# A fitted model's guesses for known or invented materials (not calculations)

monoclinic InPd2Lu [No. 12]
functional: ML-r²SCAN
E_form: -0.86 eV per atom

bilayer ThTe3
functional: ML-r2SCAN+rVV10
remark: this method failed a lab check
work of separation: 0.294 J m⁻²

tetragonal Ca8Bi2Te5 [No. 119]
functional: ML-DD-RSH-CAM with spin-orbit coupling
estimated VBM–CBM gap: 1.60 eV

orthorhombic SnFr2O3 [No. 63], Sn-site vacancy (VSn), in the growth that favours it most
functional: ML-r2SCAN with HSE06 band edges
remark: further charges may be stable
formation energy with the Fermi level at midgap: 3.68 eV